A fitted model's guesses for real and hypothetical materials

1. Mg2K (Fm-3m): ML-r²SCAN predicted band gap with spin-orbit coupling 0.0 eV
2. YSiRuCu2 (P-4m2): ML-r²SCAN absorption of a small sphere in water (700 to 1350 nm) 5.0 μm²/μm³
3. trigonal SiTe2 (0001)/monoclinic LaNbO4 (110) interface: ML-r2SCAN+rVV10 interface dipole 0.3 eV
4. NbIr6Zn5 (Cmmm): ML-r²SCAN interband ε2 (2 eV) 18